Surrogate-model predictions for possibly hypothetical materials (not simulated directly):

| compound | functional | remark | n-SBH [eV] |
|---|---|---|---|
| Ti5Sn3/diamond (110) interface | ML-r²SCAN with HSE06 band edges | this method failed a lab check | 4.29 |
| ErAs/AlGaN2 (10-10) interface | ML-r²SCAN with HSE06 band edges | this method failed a lab check; 4f levels left out | 1.89 |
| RhPb2/diamond (110) interface | ML-r²SCAN with HSE06 band edges | this method failed a lab check | 4.04 |
| NiAs2 on diamond(110) | ML-r²SCAN with HSE06 band edges | this method failed a lab check | 4.08 |
| Ni2P/AlP (110) interface | ML-r²SCAN with HSE06 band edges | this method failed a lab check | 0.80 |
| TaPd2/InGaP2 (001) interface | ML-r²SCAN with HSE06 band edges | this method failed a lab check | 0.82 |
| TaIr3/AlN (000-1) interface | ML-r²SCAN with HSE06 band edges | this method failed a lab check | 2.40 |
| NbSn2/Si (111) interface, with segregated W | ML-r²SCAN with HSE06 band edges | this method failed a lab check | 0.53 |
| Ni2In on diamond(001) | ML-r²SCAN with HSE06 band edges | this method failed a lab check | 4.35 |
| Hf5Sn3/c-BN (001) interface | ML-r²SCAN with HSE06 band edges | this method failed a lab check | 3.03 |
| LaPt2/InP (110) interface | ML-r²SCAN with HSE06 band edges | this method failed a lab check | 0.25 |
| HfMo2/c-BN (001) interface | ML-r²SCAN with HSE06 band edges | this method failed a lab check | 3.41 |
| TaPd2/c-BN (110) interface | ML-r²SCAN with HSE06 band edges | this method failed a lab check | 3.00 |
| ScIr on ZnO(0001) | ML-r²SCAN with HSE06 band edges | this method failed a lab check | -0.73 |
| Pd2Ga/CdSe (0001) interface | ML-r²SCAN with HSE06 band edges | this method failed a lab check | 0.02 |
| Ta2Ni/ZnS (110) interface | ML-r²SCAN with HSE06 band edges | this method failed a lab check | 1.18 |